Estimates for ideal, clean interfaces

Formula & Theory & Work of separation [J/m²] \\
\hline
Cmcm Pd3Te2(010) on Pm-3m ScRh3(110) & ML-r²SCAN+rVV10 & 3.22 \\
R$\bar{3}$m Sb(0001)/P6/mmm LaGa$_2$(0001) junction & ML-r²SCAN+rVV10 & 1.84 \\